* Ra3TeO6 in Fm-3m: ML-DFT (r2SCAN) volume per atom 18.0 A^3/atom
* Co2IrGa3 in Pm-3m: ML-DFT (r2SCAN) volume per atom 12.4 A^3/atom
* Ni3NbB2 in C2/m: ML-DFT (r2SCAN) volume per atom 9.97 A^3/atom
* TiNi2BPdO7 in P21/c: ML-DFT (r2SCAN) volume per atom 9.65 A^3/atom
* La2AuGa7 in P-4m2: ML-DFT (r2SCAN) volume per atom 20.4 A^3/atom
* La4C2BiP in P-6m2: ML-DFT (r2SCAN) volume per atom 26.3 A^3/atom
* LiAuPdSn in F-43m: ML-DFT (r2SCAN) volume per atom 16.5 A^3/atom
* AuAlO3 in P2/m: ML-r2SCAN+rVV10 volume per atom 11.0 A^3/atom